Rough figures, taken from calculations and perturbed at random

Task: estimate the approximate HSE06 result for the first-neighbour pair formed by As occupying one N site and the O-on-N substitution in wurtzite GaN.
Answer: transition level for +2/+1 relative to the VBM -0.19 eV

Q: What does approximate HSE06 give for a nearest-neighbor pair of a Mg_Al substitution and substitutional C on the O sublattice in alpha-Al2O3?
A: The (+2/+1) level measured from the valence band maximum is 3.31 eV.

Q: What does approximate HSE06 give for one Y atom in place of a host Hf atom as a nearest neighbour of Sc occupying one Hf site in monoclinic HfO2 (space group P21/c) (remark: the host may rearrange around Sc_Hf–Y_Hf(+2); the host may rearrange around Sc_Hf–Y_Hf(+1))?
A: The E(+2/+1) − E_VBM is -0.16 eV.

Q: What does approximate HSE06 give for the nearest-neighbour configuration of the F interstitial and P substituting for Si in α-quartz SiO2 (remark: P_Si–F_i(0) is lower with its parts further apart)?
A: The thermodynamic +1/0 level above the valence band is 1.02 eV.

Q: What does approximate HSE06 give for a Ge_Al substitution next to a Mg_Al substitution in wurtzite AlN?
A: The +1/0 level, VBM-referenced is 0.38 eV.

Q: What does approximate HSE06 give for the Hf_Si-Hf_Si complex in beta-Si3N4 (remark: some electrons of Hf_Si–Hf_Si(-3) may be the host's own)?
A: The thermodynamic charge transition level (-2/-3) from the valence band is 5.28 eV.

Task: estimate the approximate HSE06 result for the nearest-neighbour configuration of a single C vacancy and substitutional O on the C site in 4H-SiC (space group P63mc).
Answer: transition level for 0/-1 relative to the VBM 3.27 eV

Q: What does approximate HSE06 give for the P_Si-Si_i pair in silicon (remark: P_Si–Si_i(+1) has rearranged away from the named sites; P_Si–Si_i(0) has rearranged away from the named sites)?
A: The thermodynamic +1/0 level above the valence band is 0.74 eV.